# ML estimates for known or invented materials

Task: estimate the ML-r2SCAN result for the (013) surface plane of Sr$_2$BP$_2$F in Pnma.
Answer: offset of occupied surface levels above the VB edge 0.165 eV